amorphous As23Ge12Si5S60 was studied in ML-r²SCAN+D3 (remark: a learned potential made the glass), where its predicted bandgap without tail states equals 2.28 eV.
the CuBr(110)/MoO₃(100) interface was studied in ML-r²SCAN+rVV10 with HSE06 band edges, where its ΔEv (film relative to the substrate) equals 2.32 eV.
Tl₄Zn₂P₂Se₂O₁₅ (space group P-4m2) was studied in ML-r2SCAN meta-GGA, where its electron effective mass m* equals 0.83 mₑ.
Within ML-r²SCAN+U, the (111) face of MnSnO₄ (space group P2/c) is found to have an E_surf of 1.39 J/m2.
HfZr3C2 (space group Amm2) was studied in ML-r2SCAN meta-GGA, where its plasma frequency equals 3.40 eV.
Ni4RhYAl4 (space group R3m) was studied in ML-HSE06+D3, where its enthalpy of formation equals -0.74 eV per atom.
Within ML-r2SCAN meta-GGA, Ti₅CoSb₂ (space group I4/mcm) is found to have a modulus of rigidity of 55 GPa.
C₁₀H₂₀Bi₂O₆ (space group P2₁/c) was studied in ML-HSE06 hybrid DFT, where its predicted E_gap equals 5.00 eV.
Within ML-r²SCAN with HSE06's shift, aluminum zinc calcium oxide glass (Zn/(Al+Zn+Ca) = 0.36, Ca/(Al+Zn+Ca) = 0.1) (remark: a learned potential made the glass; this method failed a lab check) is found to have a predicted E_Tauc of 3.89 eV.
Within ML-r2SCAN meta-GGA, Ba₃Sr₂Sc (space group C2/m) is found to have a plasma frequency of 1.32 eV.
The (103) face of Er₉Sn₄Pd₅Se₇ (space group Immm) was studied in ML-r2SCAN meta-GGA, where its WF equals 3.72 eV.
Hf2TiAu (space group P-3m1) was studied in ML-r2SCAN meta-GGA, where its plasma frequency equals 2.81 eV.